ML-DFT (r2SCAN) gives SrNiSn3 (space group No. 107) an absorption cross section per particle volume (C_abs/V) for a small sphere immersed in water, 700 to 1350 nm of 5.1 μm²/μm³.
ML-DFT (r2SCAN) gives La7MnCu4Si7 (space group No. 2) a volume of 23 Å³/atom.
ML-DFT-PBEsol predicts that CsRh2Al9 (space group No. 191) has a volume of 20 Å³/atom.
ML-r2SCAN + SOC gives Cu2NbO4F (space group No. 5) a valence-band spin-splitting coefficient α of 0.074 eV Å.
ML-hybrid DFT (HSE06) predicts that Ag2CoTi2S6 (space group No. 12) has a birefringence δ of 0.64.
ML-r2SCAN + SOC gives Rb3Na3Nb2S8 (space group No. 14) a coefficient α of the linear-in-k spin splitting in the conduction band of 0.000 eV Å.
ML-r2SCAN+rVV10 predicts that YBe3S3 (space group No. 148) has a reflectance at 550 nm of 24 %.
ML-DFT (r2SCAN) predicts that Ca2Ir2ZnAl (space group No. 72) has a bulk-to-shear modulus ratio of 2.3.